U2O(PO4)2 in Cmce / ML-r2SCAN+U and HSE06 / phonon contribution to the static permittivity 6
ScInS3 in Cmc21 / ML-r2SCAN and r2SCAN+rVV10 / phonon contribution to the static permittivity 6
hexagonal YLuO3 in P63/mmc / ML-r2SCAN meta-GGA / phonon contribution to the static permittivity 14
orthorhombic MgCa2SbAs in Cmc21 / ML-r2SCAN and r2SCAN+rVV10 / phonon contribution to the static permittivity 7
CaBi2Ta2O9 in Cmc21 / ML-r2SCAN meta-GGA / phonon contribution to the static permittivity 59
cubic Co4MnZnO8 in F-43m / ML-r2SCAN+U and HSE06 / phonon contribution to the static permittivity 4.3
hexagonal Ta3CaKO9 in P-6c2 / ML-r2SCAN meta-GGA / phonon contribution to the static permittivity 42
monoclinic ordered Ba0.5Ca0.5Se0.5S0.5 in C2/m / ML-r2SCAN and r2SCAN+rVV10 / phonon contribution to the static permittivity 7
triclinic C13H13N5O6 in P-1 / ML-r2SCAN meta-GGA / phonon contribution to the static permittivity 1.4
Y2Be6SiP6N12O8 in P-1 / ML-r2SCAN meta-GGA / phonon contribution to the static permittivity 7
Tl4Nb2O11 in P-1 / ML-r2SCAN meta-GGA / phonon contribution to the static permittivity 31
cubic yttrium(III) carbonate in I213 / ML-r2SCAN meta-GGA / phonon contribution to the static permittivity 5
triclinic Ta2Bi4O11 in P-1 / ML-r2SCAN meta-GGA / phonon contribution to the static permittivity 66
monoclinic Fe2CuMgBa2F14 in C2/c / ML-r2SCAN+U and HSE06 / phonon contribution to the static permittivity 7
Lu3NbO7 in Cm / ML-r2SCAN meta-GGA / phonon contribution to the static permittivity 24
monoclinic aminopyrine in P21 / ML-PBEsol+U / phonon contribution to the static permittivity 1.0
tetragonal MnBa2F6 in I4/mmm / ML-r2SCAN meta-GGA / phonon contribution to the static permittivity 13
monoclinic PtSrCaO3 in C2/m / ML-r2SCAN meta-GGA / phonon contribution to the static permittivity 9
orthorhombic FeKH4As4O14 in Pca21 / ML-r2SCAN+U+rVV10 and HSE06 / phonon contribution to the static permittivity 4.1
monoclinic MgCaLiGeN3 in C2/m / ML-r2SCAN meta-GGA / phonon contribution to the static permittivity 12
BaCuScTe2S in Pm / ML-r2SCAN and r2SCAN+rVV10 / phonon contribution to the static permittivity 10
monoclinic HoMgAuTe3 in Cm / ML-r2SCAN and r2SCAN+rVV10 / phonon contribution to the static permittivity 7
triclinic GaBiYSbO7 in P-1 / ML-r2SCAN meta-GGA / phonon contribution to the static permittivity 23
monoclinic Sn2ZnSr3Se8 in P21/m / ML-r2SCAN and r2SCAN+rVV10 / phonon contribution to the static permittivity 8
Mg2SiS4 in I-42m / ML-r2SCAN meta-GGA / phonon contribution to the static permittivity 2.4
orthorhombic lithium magnesium phosphate in Cmcm / ML-r2SCAN meta-GGA / phonon contribution to the static permittivity 5
SmNbO4 in C2/c / ML-r2SCAN meta-GGA / phonon contribution to the static permittivity 15
In5As3Te3 in Pmm2 / ML-r2SCAN and r2SCAN+rVV10 / phonon contribution to the static permittivity 3.5
Tl2Pb3(CO3)3F2 in P63/mmc / ML-r2SCAN and r2SCAN+rVV10 / phonon contribution to the static permittivity 31
CuZnGeO4 in P4122 / ML-r2SCAN meta-GGA / phonon contribution to the static permittivity 6
trigonal Zn3Te2S in P3m1 / ML-r2SCAN and r2SCAN+rVV10 / phonon contribution to the static permittivity 3.0
monoclinic CaNa2F4 in P21/c / ML-r2SCAN+U and HSE06 / phonon contribution to the static permittivity 5